Estimated by a model fitted to DFT

Pmc21 AlGaN2 (100) [wurtzite (11-20)]/Ibam SiSe2 (010) by ML-estimated r2SCAN+rVV10 -> work per unit area to separate the interface into two free surfaces 0.4 J/m^2
P6/mmm HfB2 (10-11)/Pm-3m ScF3 (100) by ML-estimated r2SCAN+rVV10 (remark: this method failed a lab check: work of separation) -> work per unit area to separate the interface into two free surfaces 0.9 J/m^2
Pnnm Zr2Se (100)/P63/mmc SrIn2P2 (0001) by ML-estimated r2SCAN+rVV10 (remark: this method failed a lab check: work of separation) -> work per unit area to separate the interface into two free surfaces 1.5 J/m^2
Pm-3m Ti3AlN(111) on P21/m HfTe3(001) by ML-estimated r2SCAN+rVV10 -> work per unit area to separate the interface into two free surfaces 1.7 J/m^2
SnO2 (101) covered by Zn (0001) by ML-estimated r2SCAN+rVV10 (remark: this method failed a lab check: a work of adhesion's change between two substrates) -> reversible work per unit area to separate the interface into two free surfaces 1.4 J/m^2
P6/mmm YbSi2(10-11) on Pbcm TlF(100) by ML-estimated r2SCAN+rVV10 (remark: this method failed a lab check: work of separation) -> work per unit area to separate the interface into two free surfaces 0.4 J/m^2
Pm-3n Nb3Sn (100)/Im-3m Ta (100) by ML-estimated r2SCAN+rVV10 -> work per unit area to separate the interface into two free surfaces 4.4 J/m^2
Pt(001) on Li2CO3(001) (zabuyelite structure) by ML-estimated r2SCAN+rVV10 (remark: this method failed a lab check: a work of adhesion's change between two substrates) -> reversible work per unit area to separate the interface into two free surfaces 0.5 J/m^2
Fm-3m Cu(111) on Fm-3m InTe(110) by ML-estimated r2SCAN+rVV10 -> work per unit area to separate the interface into two free surfaces 1.6 J/m^2
P21/m Ta2Se3(10-1) on P4132 Ta3Al2C(110) by ML-estimated r2SCAN+rVV10 -> work per unit area to separate the interface into two free surfaces 1.7 J/m^2
P6/mmm TaB2 (10-12)/C2/m Ga4GeO8 (001) by ML-estimated r2SCAN+rVV10 (remark: this method failed a lab check: work of separation) -> work per unit area to separate the interface into two free surfaces 2.7 J/m^2
W(110) on CaWO4(112) (scheelite structure) by ML-estimated r2SCAN+rVV10 (remark: this method failed a lab check: a work of adhesion's change between two substrates) -> reversible work per unit area to separate the interface into two free surfaces 1.2 J/m^2
P63/mmc AlTi4N3 (0001)/P63mc AlN (10-10) by ML-estimated r2SCAN+rVV10 (remark: this method failed a lab check: work of separation) -> work per unit area to separate the interface into two free surfaces 3.6 J/m^2
P63/mcm Y5Ge3 (0001)/R-3m Sb2Te2Se (0001) by ML-estimated r2SCAN+rVV10 (remark: this method failed a lab check: work of separation) -> work per unit area to separate the interface into two free surfaces 2.2 J/m^2
Pm-3m ZrRu (110)/P-62m Pd2Si (10-10) by ML-estimated r2SCAN+rVV10 -> work per unit area to separate the interface into two free surfaces 3.9 J/m^2
Fm-3m YB12(100) on R-3m Bi2GeTe4(0001) by ML-estimated r2SCAN+rVV10 (remark: this method failed a lab check: work of separation) -> work per unit area to separate the interface into two free surfaces 0.6 J/m^2
P63/mmc Ti (10-11)/Pnma PtGe (001) by ML-estimated r2SCAN+rVV10 -> work per unit area to separate the interface into two free surfaces 3.9 J/m^2
P63mc AlN (10-10)/P-31m CaSb2O6 (11-20) by ML-estimated r2SCAN+rVV10 -> work per unit area to separate the interface into two free surfaces 3.1 J/m^2
Pnnm CuSe2(101) on P63/mmc Ti2AlC(0001) by ML-estimated r2SCAN+rVV10 -> work per unit area to separate the interface into two free surfaces 4.5 J/m^2
Fm-3m Au (110)/F-43m CuI (100) by ML-estimated r2SCAN+rVV10 (remark: this method failed a lab check: work of separation) -> work per unit area to separate the interface into two free surfaces 1 J/m^2
P63/mcm Hf5Ge3(10-10) on Fm-3m YSe(100) by ML-estimated r2SCAN+rVV10 -> work per unit area to separate the interface into two free surfaces 2 J/m^2
Pm-3m Ni3Si (100)/Pm-3m FeNi3 (110) by ML-estimated r2SCAN+rVV10 -> work per unit area to separate the interface into two free surfaces 4.6 J/m^2
P4/mbm Hf3Si2 (100)/Fm-3m Na2S (110) by ML-estimated r2SCAN+rVV10 (remark: this method failed a lab check: work of separation) -> work per unit area to separate the interface into two free surfaces 1.3 J/m^2
Cmcm ScGe (010)/C2/m CuAl (001) by ML-estimated r2SCAN+rVV10 -> work per unit area to separate the interface into two free surfaces 2.4 J/m^2
C54-structured TiSi2 (001) covered by Ir (001) by ML-estimated r2SCAN+rVV10 (remark: this method has passed no lab check, and failed one on pairs that react) -> reversible work per unit area to separate the interface into two free surfaces 5.6 J/m^2
Fm-3m Ag(100) on Pca21 PtGeSe(100) by ML-estimated r2SCAN+rVV10 (remark: this method failed a lab check: work of separation) -> work per unit area to separate the interface into two free surfaces 1.6 J/m^2
I41md NbP (101)/I4/mmm MoSi2 (101) by ML-estimated r2SCAN+rVV10 -> work per unit area to separate the interface into two free surfaces 3.1 J/m^2
Pm-3m ScAl3 (111)/Fm-3m NiSi2 (111) by ML-estimated r2SCAN+rVV10 -> work per unit area to separate the interface into two free surfaces 2.1 J/m^2
Pnma YCrO3 (001)/P42/mnm MgH2 (100) by ML-estimated r2SCAN+rVV10 -> work per unit area to separate the interface into two free surfaces 2 J/m^2
Pbcn Mo2C(010) on Fd-3m HfMo2(110) by ML-estimated r2SCAN+rVV10 -> work per unit area to separate the interface into two free surfaces 5.2 J/m^2
P42/n Zr3Ge (100)/P6/mmm LaCu2 (10-11) by ML-estimated r2SCAN+rVV10 -> work per unit area to separate the interface into two free surfaces 2.5 J/m^2
R-3m TlBiS2(10-14) on Pnma LaAsTe(001) by ML-estimated r2SCAN+rVV10 -> work per unit area to separate the interface into two free surfaces 0.8 J/m^2